Rough figures, taken from calculations and perturbed at random

{"formula": "α-quartz SiO2", "case": "nearest-neighbour configuration of an extra F atom between lattice sites and one Ge atom in place of a host Si atom", "xc": "approximate HSE06", "remark": "Ge_Si–F_i can rearrange into a lower defect", "0/-1 level, VBM-referenced [eV]": 2.15}
{"formula": "wurtzite ZnO", "case": "nearest-neighbour configuration of substitutional F on the O site and a single Cu atom replacing Zn", "xc": "approximate HSE06", "complex binding energy for total charge +1 [eV]": 0.16}
{"formula": "c-In2O3", "case": "carbon atom occupying an oxygen site next to gallium on the indium site", "xc": "approximate HSE06", "defect-pair binding energy for C_O(+2) + Ga_In(0) → C_O–Ga_In(+2) [eV]": 1.1}
{"formula": "hexagonal La2O3", "sg": "P-3m1", "case": "nearest-neighbor pair of a hydrogen atom at an interstitial site and a missing lanthanum atom", "xc": "approximate HSE06", "binding energy of the -2 complex [eV]": 1.4}
{"formula": "β-Si3N4", "case": "complex of one C atom in place of a host Si atom and the Hf_Si substitutional defect at nearest-neighbour separation", "xc": "approximate HSE06", "E(-1/-2) − E_VBM [eV]": 3.88}
{"formula": "GaP", "sg": "F-43m", "case": "Mn in interstitial configuration in the +2 charge state, zinc-blende, unpaired electrons: 5", "xc": "approximate r2SCAN", "kinetic barrier to long-range diffusion (in all three dimensions) [eV]": 1.05}
{"formula": "MgO", "case": "interstitial F in the +1 charge state, rock-salt", "xc": "approximate r2SCAN", "remark": "At the highest saddle the closed shell isn't the lowest electronic state", "kinetic barrier to long-range diffusion (in all three dimensions) [eV]": 2.47}
{"formula": "zinc-blende GaSb", "case": "Zn replacing a Ga atom paired with a Ga vacancy", "xc": "approximate HSE06", "-2/-3 charge-state transition energy above the VBM [eV]": 0.35}
{"formula": "zinc-blende GaAs", "case": "complex of gallium in place of one arsenic atom and selenium at an arsenic site", "xc": "approximate HSE06", "transition level above valence band (0/-1) [eV]": 0.54}
{"formula": "TaN", "sg": "P-6m2", "case": "F substituting N and migrating via a N vacancy, WC-type", "xc": "approximate r2SCAN", "rate-limiting migration barrier (within the (0 0 1) plane) [eV]": 3.59}
{"formula": "monoclinic HfO2", "case": "complex of C in place of one O atom and Nb replacing a Hf atom", "xc": "approximate HSE06", "+4/+3 level, VBM-referenced [eV]": 2.07}
{"formula": "YOF", "sg": "R-3m", "case": "interstitial Ar in the 0 charge state, rhombohedral", "xc": "approximate HSE06", "long-range migration barrier (within the (0 0 1) plane) [eV]": 0.81}
{"formula": "Y3Al5O12", "sg": "Ia-3d", "case": "migration of interstitial Au, garnet, charge -1", "xc": "approximate r2SCAN", "remark": "r2SCAN's barrier changed by +0.37 eV from the smaller supercell to the larger, so it may not be converged in the cell's size; In r2SCAN a form with the displaced host atom further from the guest, or the host further rearranged, lies up to 0.9 eV below the lowest compact form", "diffusion barrier (in all three dimensions) [eV]": 0.77}
{"formula": "alpha-Al2O3", "case": "nearest-neighbor pair of a vacant Al site and Y replacing an Al atom", "xc": "approximate HSE06", "remark": "Y_Al–v_Al(+2) can rearrange into a lower defect; the host may rearrange around Y_Al–v_Al(+2); Y_Al–v_Al(+1) can rearrange into a lower defect; the host may rearrange around Y_Al–v_Al(+1); Y_Al–v_Al can rearrange into a lower defect", "+2/+1 thermodynamic level below the CBM [eV]": 7.31}
{"formula": "4H-SiC", "case": "1NN complex of the Sc_Si substitutional defect with one Ge atom in place of a host Si atom", "xc": "approximate HSE06", "energy lowering upon pairing, Ge_Si(0) + Sc_Si(0) → Ge_Si–Sc_Si(0) [eV]": -0.15}
{"formula": "diamond cubic Si", "sg": "Fd-3m", "case": "P-on-Si substitution as a nearest neighbour of C at an interstitial site", "xc": "approximate HSE06", "binding energy for P_Si(+1) + C_i(-1) + e⁻ → P_Si–C_i(-1) [eV]": 1.35}